formula	symmetry	system	theory	remark	result
WSi2N4 monolayer in contact with Cr(110)	-	-	ML-r2SCAN+rVV10 with HSE06 band edges	this method failed a lab check	electron barrier 0.43 eV
monoclinic magnesium iron oxide (Mg7Fe2O9)	No. 12	-	ML-r2SCAN+U	-	hole mass 19.6 m_e
monoclinic bismuth gold telluride (BiAuTe)	No. 12	(11-2) slab	ML-r²SCAN	-	work function 4.40 eV
orthorhombic O8Ta2Ti	No. 22	-	ML-r2SCAN+rVV10	-	shear modulus 64 GPa
tetragonal Ag3La3MnNi2Zn	No. 123	-	ML-r²SCAN	-	plasma frequency 3.23 eV
amorphous Ge52Zn35Sn13 oxide	-	-	ML-r2SCAN+rVV10	a learned potential made the glass	formation energy -1.69 eV/atom
GaN–ZnTiO3 interface	-	-	ML-r2SCAN with hybrid band edges	a learned potential made the glass; this method failed a lab check	electron barrier 0.96 eV
I4/mmm Ca4P2O(110) on P63/mmc WSe2(0001)	-	-	ML-r2SCAN+rVV10 with HSE06 band edges	-	valence offset (film less substrate) 0.94 eV
cubic rubidium lithium thorium oxide (RbLiThO3)	No. 215	-	ML-r2SCAN and HSE06	-	static dielectric constant 14.7
cubic intermetallic AuZn7	No. 225	-	ML-r²SCAN	-	bulk modulus 99 GPa
triclinic Ga3O21Sr6Ta3W(13-1) surface	No. 1	from the bulk band edges	ML-HSE06	-	ionization potential 7.43 eV
trigonal intermetallic Ba7Sr2	No. 162	-	ML-PBEsol	-	resistivity at 300 K 66 μΩ cm
monoclinic O12Te3W	No. 4	-	ML-r2SCAN+D4	-	bulk modulus 89 GPa
tetragonal intermetallic RhPdBi4	No. 123	-	ML-r²SCAN	-	estimated band gap 0.00 eV
ZnSiSb2	I-42d	(110) surface, from the bulk band edges	ML-r2SCAN+rVV10	-	ionization potential 4.73 eV
Sn37Sb63 glass	-	-	ML-r²SCAN	a learned potential made the glass	static dielectric constant 35.1
AlAs0.75P0.1875Sb0.0625/Ge on Si0.625Ge0.375(001)	-	-	ML-HSE06+SOC	this method failed a lab check	electron barrier from the first layer into the second 0.30 eV
monoclinic lithium mercury phosphide (Li4HgP2)	No. 9	(010) slab	ML-r²SCAN	-	surface energy 0.58 J/m2
I-42m V3S(110) on I-42d CuBS2(103)	-	-	ML-r2SCAN+rVV10	this method failed a lab check	work of separation 2.07 J/m²
Sc6H2Se	C2/m	(131) surface	ML-r2SCAN+rVV10	-	surface energy 1.20 J/m2
(SrO)0.74(SnO2)0.26 glass	-	-	ML-r2SCAN+rVV10	a learned potential made the glass	Young's modulus 64 GPa
hexagonal As3Ca2Cu3Ge2SiSr(0001) surface	No. 186	-	ML-RPBE	-	adsorption energy of H by RPBE -0.43 eV
MgLu2O4	Cmcm	-	ML-PBE0	without LO-TO splitting	highest zone-center phonon 663 cm-1
monoclinic Be2GeO7PbSi	No. 5	-	ML-r²SCAN	-	electronic permittivity 3.57